Estimated by a model fitted to DFT

- Au(111)/K₃P(101̄0): estimated r2SCAN+rVV10 (remark: this method failed a lab check: work of separation) work of separation 0.79 J/m²
- Ta₂B(101)/Zr₂InN(0001): estimated r2SCAN+rVV10 work of separation 4.26 J/m²
- P63/mmc Ti2AlN(0001) on Cmcm KCuO2(010): estimated r2SCAN+rVV10 (remark: this method failed a lab check: work of separation) work of separation 0.52 J/m²
- Zn₂V₂O₇(021)/PbTe(100): estimated r2SCAN+rVV10 work of separation 0.31 J/m²
- PtSb(101̄1)/Bi₂O₂Te(101): estimated r2SCAN+rVV10 (remark: this method failed a lab check: work of separation) work of separation 1.34 J/m²
- Fm-3m Ag(110) on Im-3m Cs(110): estimated r2SCAN+rVV10 work of separation 0.79 J/m²
- K(100)/YPt₃(100): estimated r2SCAN+rVV10 work of separation 1.75 J/m²
- P63/mmc Ti(0001) on Pnma NiGe(101): estimated r2SCAN+rVV10 work of separation 4.22 J/m²